Na2CaO2 (P-3m1), neutral Na vacancy, Na-rich by ML-DFT-r2SCAN -> formation energy 2.80 eV
MoO₃ (Pbcn, no. 60), neutral Va_Mo defect, in the molybdenum-rich limit by ML-DFT-r2SCAN -> formation energy 12.14 eV
LaMgCuP₂ (P3m1, no. 156), neutral Va_Mg defect, in the magnesium-rich limit by ML-r2SCAN+rVV10 -> formation energy 2.63 eV
ZrTiN (Pmn2₁, no. 31), neutral Va_N defect, in the nitrogen-rich limit by ML-DFT-r2SCAN -> formation energy 4.39 eV
TiTaSbO₆ (Cc, no. 9), neutral Va_O defect, in the oxygen-rich limit by ML-DFT-r2SCAN -> formation energy 4.60 eV
ScTaO4 (P21/c), neutral Ta vacancy, Ta-rich by ML-DFT-r2SCAN -> formation energy 16.49 eV
Bi₃H (R3m, no. 160), neutral Va_Bi defect, in the bismuth-rich limit by ML-DFT-r2SCAN -> formation energy 0.74 eV
Hf₂Ni₃Sn₂ (R3m, no. 160), neutral Va_Ni defect, in the nickel-rich limit by ML-DFT-r2SCAN -> formation energy 0.92 eV
Ca₂LaTaO₆ (Pc, no. 7), neutral Va_O defect, in the oxygen-rich limit by ML-DFT-r2SCAN -> formation energy 6.97 eV
GeSb₂Te₄ (R3̄m, no. 166), neutral Va_Sb defect, in the antimony-rich limit by ML-r2SCAN+rVV10 -> formation energy 0.37 eV
HfTi2N4 (Cmcm), neutral Hf vacancy, Hf-rich by ML-DFT-r2SCAN -> formation energy 7.81 eV
ZnPtO3 (R3c), neutral O vacancy, O-rich by ML-DFT-r2SCAN -> formation energy 2.61 eV